Rb$_2$NaHoF$_6$ in Fm-3m was studied in ML-r2SCAN+rVV10 (remark: 4f levels left out), where its dE_g/dP equals 129 meV/GPa. Within ML-r2SCAN+rVV10, RbSrI$_3$ in P6$_3$/mmc is found to have a dE_g/dP of -71 meV/GPa. Within ML-r2SCAN+rVV10, Sr$_2$CaTe$_3$ in P-4 is found to have a dE_g/dP of -75 meV/GPa. Within ML-r²SCAN, Ca$_3$Sc$_2$MoO$_9$ in C2/m is found to have a dE_g/dP of 4 meV/GPa. Within ML-r2SCAN+U, Sr$_2$PdGaO$_5$ in Fmmm is found to have a dE_g/dP of 0 meV/GPa. Within ML-r²SCAN, SrNbPO$_6$ in P312 is found to have a dE_g/dP of 7 meV/GPa. Within ML-r2SCAN+rVV10, C$_8$H$_{13}$CdBr$_2$N$_5$O$_4$ in P-1 is found to have a dE_g/dP of -47 meV/GPa. Within ML-r²SCAN, Rb$_3$GaSn$_4$ in Pmmn is found to have a dE_g/dP of -22 meV/GPa. BaFe$_2$F$_6$ in P4$_2$/mnm was studied in ML-r2SCAN+U, where its dE_g/dP equals 10 meV/GPa. TlRh$_5$S$_8$ in C2/m was studied in ML-r²SCAN, where its dE_g/dP equals -17 meV/GPa. Within ML-r2SCAN+rVV10, Sn5H13N3O5 in P21 is found to have a dE_g/dP of -162 meV/GPa. InSnF$_7$ in P2$_1$ was studied in ML-r²SCAN, where its dE_g/dP equals 68 meV/GPa.